Estimates for ideal, clean interfaces

## Y$_{2}$C(10$\bar{1}$4) grown on Co$_{2}$MnGa(100)
ML-predicted r2SCAN+rVV10 results
work of interfacial separation: 3.12 J m⁻²

## I4/mmm HfH2(101) on P6/mmm ThNi2(10-10)
ML-predicted r2SCAN+rVV10 results
work of interfacial separation: 3.14 J m⁻²

## CoSi(100) grown on CoAl(100)
ML-predicted r2SCAN+rVV10 results
work of interfacial separation: 4.93 J m⁻²

## Sr$_{3}$GeO(100) grown on cubic SrZrO$_{3}$(110)
ML-predicted r2SCAN+rVV10 results
work of interfacial separation: 0.76 J m⁻²